Estimated by a model fitted to DFT

## β-Co(111) deposited on monoclinic ZrO2(110)
ML-predicted r2SCAN+rVV10 results
remark: this method failed a lab check: work of separation
work of separation: 1.26 J/m²

## Cmcm Zr3AlN(001) on Fm-3m Au(111)
ML-predicted r2SCAN+rVV10 results
work of separation: 3.27 J/m²

## ZrPtGe(100) deposited on LaRu2(100)
ML-predicted r2SCAN+rVV10 results
work of separation: 3.74 J/m²

## V(110) bonded to N-ended antiperovskite-structured Ti3AlN(001)
ML-predicted r2SCAN+rVV10 results
remark: this method has passed no lab check, and failed one on pairs that react
work of separation: 3.98 J/m²